A fitted model's guesses for possibly hypothetical materials (not calculations).

We ran ML-r2SCAN+rVV10 with HSE06 band edges on the Sn (101)–single-layer MoSSe (Se side down) interface (remark: this method failed a lab check) and found that its n-SBH is 0.88 eV. We ran ML-DFT-r2SCAN on Ga2HfO5 [Cmc21] (temperature: 300) and found that its isotopically pure average lattice thermal conductivity at 300 K (r2SCAN, BTE) is 4.3 W/(m·K). When RbMg6Zn4As7 [I222] is calculated with ML-DFT-HSE06, the predicted band-gap energy is 1.44 eV. When the (011) surface of CsGeTe [Pmma, #51] is calculated with ML-DFT-r2SCAN, the E_surf is 0.13 J/m². We ran ML-r2SCAN+rVV10 on CoGe (100)/hexagonal CdSe (11-20), coincidence cell 4 (remark: this method failed a lab check) and found that its ideal work of separation is 1.16 J/m². We ran an ML model of the study of a defect (r2SCAN, against HSE06's band edges) on Ca on Ga's site in CuGaSeS [I212121] (remark: further charges may be stable) and found that its formation energy of the defect with the Fermi level at mid-gap, under growth conditions that favour it is 1.27 eV. When the AlN (10-10)/IrGa interface is calculated with ML-r2SCAN with HSE06 band edges (remark: this method failed a lab check), the n-SBH is 2.82 eV. When La4Na5Si4O16F [I-4, #82] is calculated with ML-DFT-r2SCAN, the formation enthalpy is -3.17 eV per atom. When Se vacancy in Na2Co3Fe3Se6 [P3] is calculated with ML-r2SCAN with HSE06 band edges (remark: further charges may be stable), the acceptor ionization energy (−/0) is 1.19 eV. We ran ML-RPBE on the (103) surface of lithium rhodium silicide (LiRhSi) [P4/nmm, #129] and found that its Ead of H using RPBE is -0.39 eV. We ran ML-r2SCAN with HSE06 band edges on the SiGe (110)/HfGa3 interface (remark: this method failed a lab check) and found that its n-SBH is 0.64 eV. We ran ML-DFT-r2SCAN on Sc2Tl2Ag4As2Os3S12 [I-4, #82] (evaluated at temperature T = 300 K) and found that its κ_lat without phonon-isotope scattering is 0.43 W/(m·K). When the (001) surface of Y3Ru2 intermetallic [I4/mmm, #139] is calculated with ML-r2SCAN+rVV10, the E_surf is 0.80 J/m². We ran ML-DFT-r2SCAN on the Ti_Se + Se_Ti antisite pair in titanium(IV) selenide [Pnma, #62] (charge: 0) and found that its total energy change on exchanging the positions of two nearby atoms is 5.02 eV. When PbSi23 [P3m1] (at 300 K) is calculated with ML-DFT-r2SCAN, the κ_lat without phonon-isotope scattering is 16.5 W/(m·K). When the InxGa1−xN (x = 0.375)/AlxGa1−xN (x = 0.125) heterojunction (substrate: GaN(0001)) is calculated with ML-HSE06+SOC (remark: this method failed a lab check), the ΔEc (Al0.125Ga0.875N relative to In0.375Ga0.625N) is 1.10 eV.